Estimates for ideal, clean interfaces

Compound; Functional; Work of separation [J/m²]
Fd-3m LiZn (110) grown on Pm-3m TiRu (111); surrogate r2SCAN+rVV10; 3.1